Within ML-r²SCAN, IrAlGe in P42/mmc, No. 131 is found to have a stiffness coefficient c66 of 43.5 GPa.
Au2O2Br in I4/mmm was studied in ML-r²SCAN, where its stiffness coefficient c66 equals 28.8 GPa.
Within ML-r²SCAN, YNb2Ge in Cmcm, No. 63 is found to have a stiffness coefficient c66 of 54.9 GPa.
Sm3VO5(OB)3 in P21/m, No. 11 was studied in ML-r2SCAN+U, where its stiffness coefficient c66 equals 66.7 GPa.
La8Zn4Ga2FePd2 in Pmmm, No. 47 was studied in ML-r²SCAN, where its stiffness coefficient c66 equals 25.8 GPa.
Li3NpO4 in Pnma, No. 62 was studied in ML-r²SCAN, where its stiffness coefficient c66 equals 45.0 GPa.
Within ML-r²SCAN, MgCuAs2Al in Imm2, No. 44 is found to have a stiffness coefficient c66 of 18.5 GPa.
strontium metaniobate (SrNb2O6) in Pbcn, No. 60 was studied in ML-r²SCAN, where its stiffness coefficient c66 equals 41.5 GPa.
Within ML-r²SCAN, V3W13 in Amm2, No. 38 is found to have a stiffness coefficient c66 of 127.2 GPa.
Sr6BiIrRu5O20 in C2/m, No. 12 was studied in ML-r²SCAN, where its stiffness coefficient c66 equals 66.1 GPa.
Within ML-r2SCAN+rVV10, C9H10ClNO in P-1, No. 2 is found to have a stiffness coefficient c66 of 6.7 GPa.
Sr4GaMg in P4/mmm, No. 123 was studied in ML-r²SCAN, where its stiffness coefficient c66 equals 14.3 GPa.
Within ML-r²SCAN, Sr2RhAu3 in Pmm2, No. 25 is found to have a stiffness coefficient c66 of 24.5 GPa.
Within ML-r²SCAN, Ba4InSbO8 in Cmmm is found to have a stiffness coefficient c66 of 47.6 GPa.
Within ML-r2SCAN+rVV10, LiNb2F12 in P-1, No. 2 is found to have a stiffness coefficient c66 of 8.5 GPa.
Mn6AlGe in P4/mmm was studied in ML-r²SCAN, where its stiffness coefficient c66 equals 96.6 GPa.
FeCo2Sb2N in P2/m, No. 10 was studied in ML-r²SCAN, where its stiffness coefficient c66 equals 48.1 GPa.
Y2Ba4Ga3Ge in P-4m2, No. 115 was studied in ML-r²SCAN, where its stiffness coefficient c66 equals 19.3 GPa.
Sr3Te2Cl2 in C2/m, No. 12 was studied in ML-r2SCAN+rVV10, where its stiffness coefficient c66 equals 14.4 GPa.
Within ML-r²SCAN, CaV2H3 in Cmce, No. 64 is found to have a stiffness coefficient c66 of 40.9 GPa.
Within ML-r²SCAN, Ag2SnTe2S in Imm2 is found to have a stiffness coefficient c66 of 2.6 GPa.
Gd2Ge2O7 in Cmc21 was studied in ML-r²SCAN, where its stiffness coefficient c66 equals 59.3 GPa.
Within ML-r2SCAN+rVV10, KCaPSe4 in P21/m is found to have a stiffness coefficient c66 of 7.7 GPa.
MgZr3Ni2 in P4/mmm, No. 123 was studied in ML-r²SCAN, where its stiffness coefficient c66 equals 36.5 GPa.
W28Tc4Si7 in Pmm2, No. 25 was studied in ML-r²SCAN, where its stiffness coefficient c66 equals 156.4 GPa.
ScSb3Te6 in P21/c, No. 14 was studied in ML-r2SCAN+rVV10, where its stiffness coefficient c66 equals 18.8 GPa.
PdLaAl in P4/nmm was studied in ML-r²SCAN, where its stiffness coefficient c66 equals 21.5 GPa.
HoNi2B2Nb in Cmmm, No. 65 was studied in ML-r²SCAN, where its stiffness coefficient c66 equals 125.8 GPa.
Rb4Mg3F10 in I4/mmm, No. 139 was studied in ML-r²SCAN, where its stiffness coefficient c66 equals 35.9 GPa.
Ag2SnHgTe7S15 in C2/m was studied in ML-r2SCAN+rVV10, where its stiffness coefficient c66 equals 14.0 GPa.
TaB6Ir5 in Immm was studied in ML-r²SCAN, where its stiffness coefficient c66 equals 149.9 GPa.
Within ML-r2SCAN+rVV10, Y2Zn2Cd6In2TeSe8 in P-1, No. 2 is found to have a stiffness coefficient c66 of 19.8 GPa.